Bi3Te6Pd7 [P-3m1] by ML-r2SCAN -> vibrational energy at 0 K 19.2 meV/atom
Ca2Ti3O8 [I4/mcm] by ML-r2SCAN -> vibrational energy at 0 K 67.7 meV/atom
AlNO4 [P3121] by ML-r2SCAN -> vibrational energy at 0 K 110 meV/atom
HfPd5 [F-43m] by ML-r2SCAN -> vibrational energy at 0 K 24.3 meV/atom
Mn12Fe2CuNi [R-3m] by ML-r2SCAN -> vibrational energy at 0 K 34.0 meV/atom
MnSn2 [I4/mcm] by ML-r2SCAN -> vibrational energy at 0 K 21.6 meV/atom
N6H6Li2S6 [C2/m] by ML-r2SCAN+rVV10 -> vibrational energy at 0 K 149 meV/atom
Pd3Ag2Ga [Cmmm] by ML-r2SCAN -> vibrational energy at 0 K 23.8 meV/atom